ML-DFT-r2SCAN predicts that a Ba₅Mg₂O₁₆Si₄Sr(011̄1) slab [P3m1] has an E_vac − E_VBM of 4.41 eV. ML-r2SCAN+rVV10 with HSE06 band edges gives the TeO₂(101)–Na(110) interface a ΦBn of 1.05 eV. ML-DFT-PBEsol gives a NiTe₂Ti₆(303̄1) slab [P6̄2m] a vacuum work function of 3.76 eV. ML-DFT-r2SCAN gives LaNaO₇Ta₂ [Ima2] a predicted band gap Eg of 3.35 eV. ML-G0W0 with spin-orbit coupling predicts that Hf7RuO16 [P-1] has a predicted band gap Eg of 2.33 eV. ML-DFT-r2SCAN gives Ag₃GeO₅Sc [Cm] a total (electronic + ionic) dielectric constant of 12.4. ML-DFT-r2SCAN gives a BaGeN(001) slab [C2/m] a γ_surf of 0.48 J m⁻². ML-DFT-r2SCAN predicts that amorphous Si63B37 oxynitride with 38% N (remark: a learned potential made the glass) has a static relative permittivity of 4.83. ML-r2SCAN+rVV10 predicts that Ba2SrHoPo4 [P2/m] has a shear elastic modulus of 20.3 GPa. ML-r2SCAN+rVV10 with HSE06 band edges gives Fm3̄m ScSb(100) on F4̄3m DyNiSb(100) (remark: this method failed a lab check; 4f levels left out) a ΦBn of 0.26 eV. ML-r2SCAN+rVV10 gives F₅Sn₂Tl [I4/mcm] a hole mass of 2.39 m_0. ML-r2SCAN+rVV10 predicts that melt-quenched amorphous Ge₁₇Te₂₆Se₅₇ (remark: a learned potential made the glass) has a density of 4.65 g/cm3. ML-DFT-r2SCAN predicts that a GeMoSc(100) slab [P4/nmm] has a vacuum work function of 3.84 eV. ML-DFT-r2SCAN gives SiO₂/HfO₂ (amorphous, oxide dipole layer with Lu/V = 50/50) (remark: a learned potential made the glass; this method failed a lab check; the HfO2 is largely crystalline) a shift in threshold voltage of -0.120 V. ML-DFT-r2SCAN gives melt-quenched amorphous Y₀.₄₉Ba₀.₂Mg₀.₁₇Si₀.₁₄O₀.₁₇₇N₀.₈₀₅ (remark: a learned potential made the glass) a static relative permittivity of 18.8. ML-r2SCAN+rVV10 gives C22H28Cl2N4Mg2PtS2 [P-1] a hole mass of 12.2 m_0. ML-r2SCAN+rVV10 predicts that an Al₂As₅In₃Te₂Zn₂(112̄6) slab [R3m] has a γ_surf of 0.74 J m⁻². ML-DFT-r2SCAN gives Sc3Se4 [Fd-3m] a shear elastic modulus of 33.0 GPa. ML-r2SCAN+rVV10 predicts that two-layer PdSb₂S₆ (remark: this method failed a lab check) has a work of adhesion of 0.295 J m⁻². ML-r2SCAN, from the Fermi surface predicts that Pd₂Sc₃Zn₉ [Immm] has an average unscreened plasma frequency of 3.92 eV. ML-r2SCAN+rVV10 with HSE06 band edges predicts that Fm3̄m Ag(111) on I4̄2d ZnGeAs₂(100) (remark: this method failed a lab check) has a ΦBn of 0.74 eV. ML-HSE06 + SOC predicts that Si0.25Ge0.75/Si0.5625Ge0.4375 on GaAs(110) (remark: this method failed a lab check) has a conduction-band offset (second layer minus the first layer) of -0.17 eV. ML-r2SCAN+rVV10 with HSE06 band edges gives the RuAl(110)–1L-GaS interface (remark: this method failed a lab check) a ΦBn of 0.89 eV. ML-r2SCAN with HSE06 band edges predicts that ScAg4 on β-Ga2O3(100) (remark: this method failed a lab check) has a ΦBn of 0.18 eV. ML-r2SCAN+rVV10 with HSE06 band edges gives the HfSiO₄(101)–Re(0001) interface a ΦBn of 3.54 eV. ML-DFT-r2SCAN gives the (010) surface of Ca5Ga6O14 [Cc] a γ_surf of 1.25 J m⁻². ML-DFT-r2SCAN gives a Cu₉Zn₅(100) slab [C2/m] a vacuum work function of 4.52 eV. ML-r2SCAN+rVV10 gives C₈H₁₂I₂ [C2/c] a predicted band gap Eg of 3.53 eV. ML-r2SCAN+rVV10 gives the (100) surface of Sb2TeS2 [P21/c] an E_vac − E_VBM of 5.37 eV. ML-HSE06 + SOC predicts that In0.1875Al0.8125As0.4375Sb0.5625/In0.1875Al0.8125Sb on GaSb(001) (remark: this method failed a lab check) has a valence-band offset (first layer minus the second layer) of -0.27 eV. ML-r2SCAN+rVV10 predicts that Pa4Br3N4Cl9 [P-1] has a hole mass of 14.2 m_0. ML-r2SCAN+rVV10 predicts that melt-quenched amorphous Ga₂₂As₁₈Se₆₀ (remark: a learned potential made the glass) has a tensile modulus of 23.6 GPa.